Estimated by a model fitted to DFT

crystal; method; remark; work of separation W_sep [J m-2]
MgCu2(111) grown on TaN(11-20) [P-6m2]; ML-r2SCAN+rVV10; -; 3
hexagonal BN(0001) grown on RuTe2(111); ML-r2SCAN+rVV10; -; 0.3
Cs(100) grown on Co2AlSi2(01-11); ML-r2SCAN+rVV10; -; 0.8
NbIr3(110) grown on Co2MnSn(100); ML-r2SCAN+rVV10; -; 5.2
Ir2P(110) grown on LiTl(100); ML-r2SCAN+rVV10; -; 2.5
cubic La(110) grown on ScB12(110); ML-r2SCAN+rVV10; -; 4
BaNbO3(110) grown on Fe(100); ML-r2SCAN+rVV10; -; 2
FeRh(110) grown on YNi2(100); ML-r2SCAN+rVV10; -; 3.8
P63mc InN(10-10) on Ibam SiSe2(010); ML-r2SCAN+rVV10; -; 0.4
ZrTe2(0001) grown on In2Ge2O7(111); ML-r2SCAN+rVV10; this method failed a lab check: work of separation; 0.3
P63/mmc Zr(0001) on P-3m1 Ag2F(01-11); ML-r2SCAN+rVV10; -; 3.7
RbTmS2(0001) grown on SrMg2Sb2(0001); ML-r2SCAN+rVV10; -; 0.2
Im-3m Li(100) on P43212 ZnP2(001); ML-r2SCAN+rVV10; this method failed a lab check: work of separation; 1.6
Nb3Sn(110) grown on V3S(110); ML-r2SCAN+rVV10; -; 4.1
Fm-3m ErSb(100) on P63/mmc Li3P(10-10); ML-r2SCAN+rVV10; this method failed a lab check: work of separation; 0.6
CuAl2(110) grown on TiAl(110); ML-r2SCAN+rVV10; -; 2.8